Task: estimate the ML-r²SCAN+rVV10 result for hafnium barium oxide glass (Ba/(Hf+Ba) = 0.16) (remark: a learned potential made the glass).
Answer: elastic modulus 116 GPa

Q: What does ML-r²SCAN+rVV10 give for Sr–Sn–As–Te glass (38 at.% Sr, 9 at.% Sn, 21 at.% As and 32 at.% Te) (remark: a learned potential made the glass)?
A: The elastic modulus is 31.8 GPa.

Q: What does ML-r²SCAN give for glassy Ni–Nb–B (61 at.% Ni, 12 at.% Nb and 27 at.% B) (remark: a learned potential made the glass; the modulus is about 15% above a fully relaxed glass's)?
A: The elastic modulus is 165 GPa.

Task: estimate the ML-r²SCAN result for glassy Fe–Ca–Sb–B (61 at.% Fe, 24 at.% Ca, 5 at.% Sb and 10 at.% B) (remark: a learned potential made the glass; the modulus is about 15% above a fully relaxed glass's).
Answer: elastic modulus 63 GPa

Task: estimate the ML-r²SCAN+rVV10 result for AlBSiTaOx glass (Al:B:Si:Ta = 49:25:19:7) (remark: a learned potential made the glass).
Answer: elastic modulus 88 GPa

Task: estimate the ML-r²SCAN+rVV10 result for amorphous In43Ga34Al23 oxide (remark: a learned potential made the glass).
Answer: elastic modulus 115 GPa

Q: What does ML-r²SCAN+rVV10 give for Ta–Ga–Te–Se glass (31 at.% Ta, 23 at.% Ga, 40 at.% Te and 6 at.% Se) (remark: a learned potential made the glass)?
A: The elastic modulus is 49.0 GPa.

Q: What does ML-r²SCAN+rVV10 give for amorphous Li9Ga52Se39 (remark: a learned potential made the glass)?
A: The elastic modulus is 53 GPa.